Estimates for ideal, clean interfaces

Within ML-r2SCAN+rVV10, the SnF4(001)/Cu3TaTe4(100) interface is found to have an interface separation energy of 0.4 J/m2.
Within ML-r2SCAN+rVV10, P63/mmc Ru(0001) on R-3 In6WO12(0001) (remark: this method failed a lab check: work of separation) is found to have an interface separation energy of 1.6 J/m2.
the CoPt(100)/Hf2Te(001) interface was studied in ML-r2SCAN+rVV10, where its interface separation energy equals 2.9 J/m2.
Co(0001) on B-ended NbB2(0001) (aluminium diboride structure) was studied in ML-r2SCAN+rVV10 (remark: this method has passed no lab check, and failed one on pairs that react), where its work of interfacial separation per unit area equals 4.7 J/m2.
Within ML-r2SCAN+rVV10, In2O3(110) (bixbyite structure) with an Al(001) overlayer (remark: this method failed a lab check: a work of adhesion's change between two substrates) is found to have a work of interfacial separation per unit area of 2.2 J/m2.
the Pd3Sn(111)/PrHg(110) interface was studied in ML-r2SCAN+rVV10, where its interface separation energy equals 2.5 J/m2.
Within ML-r2SCAN+rVV10, the CoSi(100)/MgCu2(100) interface is found to have an interface separation energy of 2.7 J/m2.
Within ML-r2SCAN+rVV10, the CaPtO3(010)/cubic HfO2(110) interface is found to have an interface separation energy of 1.4 J/m2.
Within ML-r2SCAN+rVV10, R-3m Bi4Se3(0001) on P-6m2 TaN(10-10) is found to have an interface separation energy of 0.5 J/m2.
Within ML-r2SCAN+rVV10, the Ti5Si3(10-11)/CuAu(101) interface is found to have an interface separation energy of 3.2 J/m2.
Within ML-r2SCAN+rVV10, the WSi2(001)/PbTe(100) interface (remark: this method failed a lab check: work of separation) is found to have an interface separation energy of 1.2 J/m2.
Within ML-r2SCAN+rVV10, the Ti3AlC(110)/Ca2Nb2O7(110) interface (remark: this method failed a lab check: work of separation) is found to have an interface separation energy of 1.9 J/m2.
Pa-3 PdAs2(100) on Fm-3m Au(100) was studied in ML-r2SCAN+rVV10, where its interface separation energy equals 2 J/m2.
Within ML-r2SCAN+rVV10, the ErMg(100)/BeTe(110) interface (remark: this method failed a lab check: work of separation) is found to have an interface separation energy of 1.6 J/m2.
the cubic TaN(100)/Ti2C(111) interface was studied in ML-r2SCAN+rVV10, where its interface separation energy equals 4.4 J/m2.
the LaPd3(100)/PdSb2(100) interface was studied in ML-r2SCAN+rVV10, where its interface separation energy equals 2.4 J/m2.